Estimates for ideal, clean interfaces

[ML-predicted r2SCAN+rVV10] MnSb (10-10)/cubic PbTiO₃ (110) (remark: this method failed a lab check: work of separation): ideal work of separation (W_sep) = 1.37 J/m²
[ML-predicted r2SCAN+rVV10] WTe₂ (001)/Rb₂PtCl₆ (110) (remark: this method failed a lab check: work of separation): ideal work of separation (W_sep) = 0.2 J/m²
[ML-predicted r2SCAN+rVV10] Na(110) on AlF3(01−12) (rhombohedral trifluoride structure) (remark: this method failed a lab check: a work of adhesion's change between two substrates): separation work = 0.73 J/m²
[ML-predicted r2SCAN+rVV10] F-43m InAs(111)A on P42/mnm FeGa3(111): ideal work of separation (W_sep) = 1.69 J/m²
[ML-predicted r2SCAN+rVV10] Cmc21 SrBi2Ta2O9(100) on Fd-3m MgSc2S4(100): ideal work of separation (W_sep) = 1.5 J/m²
[ML-predicted r2SCAN+rVV10] Mo₂B (001)/BaWO₄ (001) (remark: this method failed a lab check: work of separation): ideal work of separation (W_sep) = 1.54 J/m²
[ML-predicted r2SCAN+rVV10] CrB (010)/TiO₂ (110) (P4₂/mnm) (remark: this method failed a lab check: work of separation): ideal work of separation (W_sep) = 2.19 J/m²
[ML-predicted r2SCAN+rVV10] BaAg₂ (011)/Ni₃N (10-11): ideal work of separation (W_sep) = 2.24 J/m²
[ML-predicted r2SCAN+rVV10] Pm-3m TmTl(110) on P63/mmc C(0001): ideal work of separation (W_sep) = 0.86 J/m²
[ML-predicted r2SCAN+rVV10] Zr₃Te (110)/Ir (100): ideal work of separation (W_sep) = 6.21 J/m²
[ML-predicted r2SCAN+rVV10] Sm (0001)/TaSi₂ (10-10): ideal work of separation (W_sep) = 3.28 J/m²
[ML-predicted r2SCAN+rVV10] Cu₃Au (111) on top of HfSiO₄ (100) (remark: this method failed a lab check: a work of adhesion's change between two substrates): separation work = 0.77 J/m²
[ML-predicted r2SCAN+rVV10] TiSi₂ (111) (Fddd)/BaO (100) (remark: this method failed a lab check: work of separation): ideal work of separation (W_sep) = 1.1 J/m²
[ML-predicted r2SCAN+rVV10] NdTe (100)/FeCo (110): ideal work of separation (W_sep) = 2.14 J/m²
[ML-predicted r2SCAN+rVV10] YSi (010)/Cu₃NbS₄ (110) (remark: this method failed a lab check: work of separation): ideal work of separation (W_sep) = 1.45 J/m²
[ML-predicted r2SCAN+rVV10] Co₂Si (001)/KF (100) (remark: this method failed a lab check: work of separation): ideal work of separation (W_sep) = 0.49 J/m²